Surrogate-model predictions

According to ML-HSE06, a complex of a missing indium atom and interstitial copper in zinc-blende InP (F-43m) (remark: shallow levels aren't counted) has a ε(+1/0) − E_V of 0.21 eV.

At the estimated HSE06 level, the C_i-Na_i pair in diamond (remark: shallow levels aren't counted) shows a location of ε(0/-1) above the valence band edge of 3.5 eV.

According to ML-predicted HSE, Sb on Si's site next to vanadium (V, which isn't a vacancy) on Si's site in diamond cubic Si (Fd-3m) (remark: shallow levels aren't counted) has a (+1/0) donor level above the valence band of 0.49 eV.

According to ML-predicted HSE06, the nearest-neighbour configuration of the Na interstitial and the La-on-Si substitution in beta-Si3N4 (P63/m) (remark: shallow levels aren't counted) has a +1/0 charge-state transition energy above the VBM of 0.75 eV.

According to surrogate HSE06, a nearest-neighbor pair of a missing C atom and a Ge_Si substitution in 3C-SiC (remark: shallow levels aren't counted) has a ε(+2/+1) above the valence band maximum of 1.7 eV.

According to ML-HSE06, the B_Zn substitutional defect in the first coordination shell of substitutional La on the Zn site in zinc-blende ZnSe (remark: shallow levels aren't counted) has a transition level above valence band (+2/0) of 2.03 eV.

At the estimated HSE06 level, one Na atom in place of a host Si atom directly beside an extra Li atom between lattice sites in low quartz (SiO2) (remark: shallow levels aren't counted) shows a +2/+1 charge-state transition energy above the VBM of 0.34 eV.

At the surrogate HSE06 level, the Fe_Ga-Ti_Ga pair in wurtzite GaN (P63mc) (remark: shallow levels aren't counted) shows a +1/0 ionization level above the VBM of 2.11 eV.

At the estimated HSE06 level, the nearest-neighbour configuration of substitutional Ti on the Ga site and Mo substituting for Ga in beta-Ga2O3 (remark: shallow levels aren't counted) shows a location of ε(+2/+1) above the valence band edge of 2.76 eV.

According to surrogate HSE06, As on Mo's site next to Mg on Mo's site in bulk 2H-MoS2 (remark: shallow levels aren't counted) has a thermodynamic charge transition level (0/-1) from the valence band of 0.23 eV.

At the ML-estimated HSE06 level, a C atom occupying a Sr site paired with Ni at a Sr site in tetragonal SrTiO3 (remark: shallow levels aren't counted) shows a 0/-1 charge-state transition energy above the VBM of 2.67 eV.

According to ML-estimated HSE06, Cu on the Zr site next to a Ti atom occupying a Zr site in monoclinic ZrO2 (P21/c) (remark: shallow levels aren't counted) has a thermodynamic -3/-4 level above the valence band of 4.4 eV.

At the ML-estimated HSE06 level, Sr on Ga's site next to a vacancy of As in zinc-blende GaAs (remark: shallow levels aren't counted) shows a +2/0 charge-state transition energy above the VBM of 0.29 eV.

At the ML-HSE06 level, a single Cl atom replacing O paired with one W atom in place of a host Al atom at nearest-neighbour distance in sapphire (Al2O3) (remark: shallow levels aren't counted) shows a -2/-3 ionization level above the VBM of 7.95 eV.

According to ML-predicted HSE06, a complex of a La atom occupying a Hf site and W in place of one Zr atom in Hf0.5Zr0.5O2 in hafnia's polar orthorhombic form, with Hf and Zr in alternate (001) planes (remark: shallow levels aren't counted) has a -4/-5 level relative to the VBM of 5.48 eV.

At the surrogate HSE06 level, the Mn_Ga substitutional defect and Li occupying one In site side by side in InGaZnO4 (P2/m) (an ordered alloy) (remark: shallow levels aren't counted) shows a (-1/-2) level measured from the valence band maximum of 1.92 eV.

According to ML-predicted HSE06, Y on the Ca sublattice paired with B occupying one Ca site at nearest-neighbour distance in fluorite CaF2 (remark: shallow levels aren't counted) has a +2/0 level relative to the VBM of 7.16 eV.

At the ML-estimated HSE06 level, the V_Si-Na_i complex in zinc-blende SiGe (F-43m) (an ordered alloy) (remark: shallow levels aren't counted) shows a ε(0/-1) referenced to the valence band edge of 0.39 eV.